Surrogate-model predictions for known or invented materials.

Q: What does ML-r²SCAN give for hexagonal intermetallic RhV3Zr2 (P-62m)?
A: The imaginary part of the dielectric constant due to interband transitions at 0.75 eV is 66.

Q: What does ML-r²SCAN give for monoclinic Al4Ga6P10Os5Ru5O10 (P2/m)?
A: The imaginary part of the dielectric constant due to interband transitions at 0.75 eV is 5.4.

Task: estimate the ML-r²SCAN result for orthorhombic intermetallic SrAg2In10 (Fmmm).
Answer: imaginary part of the dielectric constant due to interband transitions at 0.75 eV 104

Task: estimate the ML-r2SCAN+rVV10 result for NiTeSe (P3m1).
Answer: imaginary part of the dielectric constant due to interband transitions at 0.75 eV 46.3

Task: estimate the ML-r²SCAN result for Ca2Pd2In (C2/c).
Answer: imaginary part of the dielectric constant due to interband transitions at 0.75 eV 57

Task: estimate the ML-r²SCAN result for CaAu3Sc2 (P6/mmm).
Answer: imaginary part of the dielectric constant due to interband transitions at 0.75 eV 43.0

Q: What does ML-r²SCAN give for tetragonal intermetallic LaPtInGa2 (P4/nmm)?
A: The imaginary part of the dielectric constant due to interband transitions at 0.75 eV is 35.2.

Q: What does ML-r²SCAN give for trigonal BaSiRh2Ga2 (P-3m1)?
A: The imaginary part of the dielectric constant due to interband transitions at 0.75 eV is 24.4.

Task: estimate the ML-r2SCAN+rVV10 result for trigonal titanium nickel tin sulfide TiNi37Sn7S17 (P-31m).
Answer: imaginary part of the dielectric constant due to interband transitions at 0.75 eV 40.6

Task: estimate the ML-r²SCAN result for Ni3Sb2 (P-421m).
Answer: imaginary part of the dielectric constant due to interband transitions at 0.75 eV 54

Q: What does ML-r²SCAN give for monoclinic intermetallic Li2Au3 (C2/m)?
A: The imaginary part of the dielectric constant due to interband transitions at 0.75 eV is 46.5.

Q: What does ML-r²SCAN give for trigonal intermetallic HfNiAuAl (P-3m1)?
A: The imaginary part of the dielectric constant due to interband transitions at 0.75 eV is 27.4.

Q: What does ML-r²SCAN give for orthorhombic intermetallic Y2Zn3 (Cmmm)?
A: The imaginary part of the dielectric constant due to interband transitions at 0.75 eV is 46.7.

Q: What does ML-r²SCAN give for tetragonal PbIr8SnGa6Ba4 (P-4m2)?
A: The imaginary part of the dielectric constant due to interband transitions at 0.75 eV is 39.3.

Task: estimate the ML-r²SCAN result for monoclinic intermetallic Y3Pd3Al8 (C2/m).
Answer: imaginary part of the dielectric constant due to interband transitions at 0.75 eV 49.6

Task: estimate the ML-r²SCAN result for hexagonal intermetallic Ta3Nb2Ga3 (P6_3/mcm).
Answer: imaginary part of the dielectric constant due to interband transitions at 0.75 eV 39.2

Q: What does ML-r2SCAN+rVV10 give for AgCoTe3 (P21/m)?
A: The imaginary part of the dielectric constant due to interband transitions at 0.75 eV is 19.9.

Task: estimate the ML-r²SCAN result for orthorhombic Sc2Ti4CoTe2Ir (Cmcm).
Answer: imaginary part of the dielectric constant due to interband transitions at 0.75 eV 32.8

Q: What does ML-r²SCAN give for MgScO2N4 (Amm2)?
A: The imaginary part of the dielectric constant due to interband transitions at 0.75 eV is 4.81.

Q: What does ML-r²SCAN give for tetragonal GeIrPd2Pt4Rh4 (P4/mmm)?
A: The imaginary part of the dielectric constant due to interband transitions at 0.75 eV is 108.

Task: estimate the ML-r²SCAN result for tetragonal intermetallic TiCuSnY (P4/nmm).
Answer: imaginary part of the dielectric constant due to interband transitions at 0.75 eV 32.7

Task: estimate the ML-r²SCAN result for cubic intermetallic TiTa3W4 (Im-3m).
Answer: imaginary part of the dielectric constant due to interband transitions at 0.75 eV 23.7

Task: estimate the ML-r²SCAN result for orthorhombic ordered ScGe1.5Si0.5 (Pmm2).
Answer: imaginary part of the dielectric constant due to interband transitions at 0.75 eV 48.1

Task: estimate the ML-r²SCAN result for monoclinic calcium cobalt carbide Ca3CoC4 (C2/m).
Answer: imaginary part of the dielectric constant due to interband transitions at 0.75 eV 8.8